Rough figures, taken from calculations and perturbed at random

| crystal | system | theory | remark | result |
|---|---|---|---|---|
| monoclinic HfO2 | Sn on Hf's site next to interstitial N | approximate HSE06 | N_i can rearrange into a lower defect | binding energy for all-neutral constituents 0.15 eV |
| 4H-SiC | B at a site normally held by C with B substituting for C as its nearest neighbour | approximate HSE06 | - | equilibrium binding energy at mid-gap -0.5 eV |